Estimated by a model fitted to DFT

- FeAl₆(001) (Cmcm) on Au(100) (Fm3̄m): estimated r²SCAN+rVV10 work of separation per unit area 3.1 J m-2
- SrMoO₄(001) (I4₁/a) on Cu₂ZnSnS₄(100) (I4̄): estimated r²SCAN+rVV10 work of separation per unit area 0.44 J m-2
- C2/m TaAs2(20-1) on P63/mmc Tc(10-11): estimated r²SCAN+rVV10 work of separation per unit area 3.68 J m-2
- Ti₃O(0001) (P3̄1c) on ErMg(111) (Pm3̄m): estimated r²SCAN+rVV10 work of separation per unit area 3.29 J m-2
- InF₃(011̄2) (R3̄c) on Lu₂WO₆(100) (P2/c): estimated r²SCAN+rVV10 work of separation per unit area 1.74 J m-2
- Ti(101̄1) (P6₃/mmc) on TiGe₂(010) (Fddd): estimated r²SCAN+rVV10 work of separation per unit area 3.86 J m-2
- GdScO₃(001) (Pnma) on InGaP₂(112) (P4̄m2) [zincblende (110)]: estimated r²SCAN+rVV10 work of separation per unit area 1.55 J m-2
- HfPdSn(110) (F4̄3m) on BiAlO₃(112̄0) (R3c): estimated r²SCAN+rVV10 work of separation per unit area 2.62 J m-2
- W₂B(001) (I4/mcm) on Pt₂Si₃(101̄0) (P6₃/mmc): estimated r²SCAN+rVV10 work of separation per unit area 4.08 J m-2
- Cmcm TiSi2(001) on R-3m Ba2NF(0001): estimated r²SCAN+rVV10 (remark: this method failed a lab check: work of separation) work of separation per unit area 1.08 J m-2
- Pmmn Cu3Al(021) on R-3m KSmS2(0001): estimated r²SCAN+rVV10 (remark: this method failed a lab check: work of separation) work of separation per unit area 0.36 J m-2
- GeSe(100) (Pnma) on CaGa₄O₇(201̄) (C2/c): estimated r²SCAN+rVV10 work of separation per unit area 0.97 J m-2
- Bi₃Se₄(0001) (R3̄m) on SiTe₂(011̄1) (P3̄m1): estimated r²SCAN+rVV10 work of separation per unit area 0.2 J m-2
- CoGe(100) (C2/m) on Y₂C(0001) (R3̄m): estimated r²SCAN+rVV10 work of separation per unit area 2.92 J m-2
- Pm-3m CoGa(110) on P42/mnm GeO2(110): estimated r²SCAN+rVV10 (remark: this method failed a lab check: work of separation) work of separation per unit area 1.13 J m-2
- Sn(100) on BaWO4(001) (scheelite structure): estimated r²SCAN+rVV10 (remark: this method failed a lab check: a work of adhesion's change between two substrates) interface separation energy 0.33 J m-2
- I41/amd Mo2N(001) on Pnma MoGe2(001): estimated r²SCAN+rVV10 work of separation per unit area 3.34 J m-2
- Bi₄Se₃(0001) (R3̄m) on AuSn₄(001) (Ccce): estimated r²SCAN+rVV10 work of separation per unit area 0.49 J m-2
- P4/mmm SrNb4O6(001) on Pmn21 AgCd2GaS4(100): estimated r²SCAN+rVV10 (remark: this method failed a lab check: work of separation) work of separation per unit area 1.07 J m-2
- Fe(100) (Im3̄m) on YPt₃(111) (Pm3̄m): estimated r²SCAN+rVV10 work of separation per unit area 3.49 J m-2
- CrB(010) (Cmcm) on Sn₂S₃(001) (Pnma): estimated r²SCAN+rVV10 (remark: this method failed a lab check: work of separation) work of separation per unit area 2.38 J m-2
- Ca(111)/Co-ended FeSi-type CoSi(111): estimated r²SCAN+rVV10 (remark: this method has passed no lab check, and failed one on pairs that react) interface separation energy 2.31 J m-2
- NiAl(110)/ZrO₂(001) (baddeleyite type): estimated r²SCAN+rVV10 (remark: this method failed a lab check: a work of adhesion's change between two substrates) interface separation energy 1.26 J m-2
- P6/mmm YSi2(10-11) on R-3m RbTbSe2(0001): estimated r²SCAN+rVV10 (remark: this method failed a lab check: work of separation) work of separation per unit area 0.32 J m-2